Surrogate-model predictions for materials that may not exist.

| compound | symmetry | system | theory | remark | trap level E_t − E_v (1-/0) [eV] |
|---|---|---|---|---|---|
| ordered Ca3SbAs0.5P0.5 | P21/c, No. 14 | rubidium on the calcium site (RbCa) | ML-r2SCAN+rVV10 with HSE06 band edges | further charges may be stable | 0.35 |